Estimates for ideal, clean interfaces

With ML-predicted r2SCAN+rVV10, we obtain for InBr(110) grown on SrF2(110) a work of separation of 0.4 J m⁻².
Calculations on CuAl2(110) grown on Tm(10-11) with ML-predicted r2SCAN+rVV10 yield a work of separation of 2.9 J m⁻².